Surrogate-model predictions for materials that may not exist (not calculations):

Within ML-r2SCAN+rVV10, a (111) slab of Sn5Se8 (tin selenide) (space group F-43m) is found to have an E_surf of 0.2 J m-2.
Within ML-DFT-r2SCAN, the interface between Ni2Si and AlGaN2 (0001) is found to have an interface energy of 2.0 J m-2.
Ga0.6875Al0.3125Sb/GaSb (substrate: In0.1875Al0.8125Sb(001)) was studied in ML-HSE06 with spin–orbit coupling (remark: this method failed a lab check), where its conduction band offset of GaSb with respect to Al0.3125Ga0.6875Sb equals -0.3 eV.
the interface between ErSi and Ge (001) was studied in ML-DFT-r2SCAN, where its interface energy equals 0.2 J m-2.
Within ML-GW (G0W0@r2SCAN), Ag3O4Sb (space group P4_1) is found to have a predicted band gap of 1.1 eV.
Within ML-DFT-r2SCAN, a neutral O-site vacancy in C6H10Ba2O12S2 (space group P2_1/m) (in the oxygen-rich limit) is found to have an E_f of 2.6 eV.
Within ML-r2SCAN+rVV10 with HSE06 band edges, the Fe (110) (Im-3m)/InS (100) (Pnnm) interface (remark: this method failed a lab check) is found to have an electron Schottky barrier of 0.1 eV.
VFeSb (110) (F-43m) on top of HfSiO4 (100) (I4_1/amd) was studied in ML-r2SCAN+rVV10 with HSE06 band edges, where its valence band offset of VFeSb with respect to HfSiO4 equals 4.1 eV.
A neutral vanadium-site vacancy in B5K2O12SrV (space group P2_1) (in the vanadium-rich limit) was studied in ML-DFT-r2SCAN, where its E_f equals 12.5 eV.
Within an ML model of the study of a defect (r2SCAN, against HSE06's band edges), a Mg atom occupying a Cu lattice site in Cu2GeS3TeZn (space group Cm) (remark: further charges may be stable) is found to have an E_f(defect) at EF = (EV + EC)/2 for the most favorable chemical potentials of 0.9 eV.
AlP/GaAs0.1875P0.8125 on GaAs0.625P0.375(110) was studied in ML-HSE06 with spin–orbit coupling (remark: this method failed a lab check), where its valence band offset of AlP with respect to GaAs0.1875P0.8125 equals -0.7 eV.
2L-VInTe3 was studied in ML-r2SCAN+rVV10 (remark: this method failed a lab check), where its work of separation W_sep equals 0.29 J m-2.
C17H13FO4S (space group P2_1) was studied in ML-DFT-r2SCAN, where its electronic contribution to the dielectric constant equals 2.9.
a PdCoO2 (01-12) (R-3m)/CuGaSe2 (110) (I-42d) junction was studied in ML-r2SCAN+rVV10 (remark: this method failed a lab check), where its W_sep equals 0.9 J m-2.
Ho2Mn2V2Ni2O13 (space group C2) was studied in ML-r2SCAN+U, where its effective mass of electrons equals 5 m₀.
AlBiO5Si (space group Pbam) was studied in ML-DFT-r2SCAN, where its effective mass of electrons equals 0.7 m₀.